Compound; Symmetry; System; Functional; Remark; Result
MgZn4S4O; I4/mmm, #139; -; ML-r2SCAN; -; bulk modulus 88 GPa
Zn5Se4O; P3m1, #156; -; ML-r2SCAN; -; effective hole mass 0.87 m₀
(100) La3GaO6 surface; Cmc21, #36; -; ML-r2SCAN; -; ionization potential (IP) 4.08 eV
interface of CaHfO3 with AgTa0.5Sb0.5O3, coherently strained to (001)-oriented SrTiO3; -; -; an ML model of a dielectric-dependent hybrid + SOC; this method failed a lab check; CBO (AgTa0.5Sb0.5O3 − CaHfO3) -2.35 eV
Na11YZr27N40; Cmmm; (111) surface; ML-PBEsol; -; surface energy 1.36 J m-2
Li2Ti3Pd2AuIn3; P3m1, #156; -; ML-HSEsol; -; formation energy from the elements -0.50 eV atom⁻¹
Re3OsN; P63mc, #186; neutral vacancy on the N sublattice (V_N), N-rich; ML-r2SCAN; -; formation enthalpy 1.70 eV
LiY2Sn6; Cmmm, #65; -; ML-r2SCAN; -; estimated VBM–CBM gap 0.00 eV